formula & space group & case & method & remark & result \\
\hline
LuCdAsS & Pnma & neutral missing S atom, S-rich & ML-r²SCAN+rVV10 & - & ΔE$_f$ 4.28 eV \\
BaPrFe$_2$O$_5$ & R3 & - & ML-r²SCAN+U & without LO-TO splitting & top zone-centre optical mode 636 cm-1 \\
ML SnO supported on ZrSiSe & - & - & ML-r²SCAN+rVV10 with HSE06 band edges & this method failed a lab check & Φ$_{Bn}$ 2.33 eV \\
La$_2$PdSiO$_6$ & C2/c & missing Pd atom & ML-HSE06 & further charges may be stable & (+/0) thermodynamic transition level above the valence band edge 0.40 eV \\
CaSnF$_6$ & Fm$\bar{3}$m & missing F atom & ML-DD-RSH-CAM & further charges may be stable & (+/0) thermodynamic transition level above the valence band edge 8.53 eV \\
a-B$_{50}$Y$_{50}$ & - & - & ML-r²SCAN & a learned potential made the glass & mass density ρ$_m$ 4.28 g cm⁻³ \\
Ca$_{18}$AgAs$_6$Pt$_2$ & C2/m & (100) facet & ML-RPBE & - & E$_{ads}$(H) from RPBE -0.76 eV \\
BaTi$_6$O$_{12}$ & C2/m & - & ML-r²SCAN & - & heat of formation -3.33 eV/atom \\
NaPt$_3$Ga$_2$ & P6/mmm & (0001) facet & ML-RPBE & - & E$_{ads}$(S) from RPBE -1.05 eV \\
C(111) [Fd$\bar{3}$m]/YCrO$_3$(001) [Pnma] stack & - & - & ML-r²SCAN+rVV10 & this method failed a lab check & W$_{sep}$ 3.66 J/m2 \\
Sr6La3Sc3Zn8F4 & Fdd2 & - & ML-r²SCAN & - & K$_0$ 44.2 GPa \\
K$_3$DyAs$_2$S$_8$ & C2/c & H at an interstitial site & an ML model of the study of a defect (r²SCAN+rVV10, against HSE06's band edges) & further charges may be stable & defect formation energy E$_f$ (E$_F$ at midgap, most favorable chemical potentials) 1.19 eV \\